Estimated by a model fitted to DFT

zinc-blende GaAs, Na_Ga-V_As pair / ML-HSE06 (remark: shallow levels aren't counted) / transition level below conduction band (+1/-1): 0.88 eV
monoclinic ZrO2, La on Zr's site next to interstitial Ni / estimated HSE06 (remark: shallow levels aren't counted) / charge transition level (0/-1) below the conduction band minimum: 1.84 eV
polar orthorhombic HfO2, Li at a site normally held by Hf next to one Ni atom in place of a host Hf atom / ML-estimated HSE06 (remark: shallow levels aren't counted) / +1/0 level below the conduction band minimum: 5.36 eV
4H-SiC, interstitial Fe next to interstitial O / ML-predicted HSE06 (remark: shallow levels aren't counted) / depth of the +1/0 level below the CBM: 1.15 eV
HfSiO4 (space group I41/amd), Se on O's site next to a vacancy of Si / ML-HSE06 (remark: shallow levels aren't counted) / transition level below conduction band (+2/0): 5.15 eV
A-La2O3, nearest-neighbour configuration of an extra K atom between lattice sites and the Si_O substitutional defect / estimated HSE06 (remark: shallow levels aren't counted) / +7/+5 level below the conduction band minimum: 3.19 eV
alpha-Al2O3, N_O substitutional defect with Cd substituting for Al as its nearest neighbour / surrogate HSE06 (remark: shallow levels aren't counted) / +4/+3 transition level relative to the CBM (downward): 7.88 eV
Hf0.5Zr0.5O2 in hafnia's polar orthorhombic form, with Hf and Zr in alternate (001) planes, B on Zr's site next to La on Hf's site / estimated HSE06 (remark: shallow levels aren't counted) / 0/-2 level below the conduction band minimum: 4.09 eV
rutile SnO₂ (space group P4₂/mnm, no. 136), sodium at the tin position adjacent to interstitial vanadium / surrogate HSE06 (remark: shallow levels aren't counted) / acceptor level (0/-1) below Ec: 0.18 eV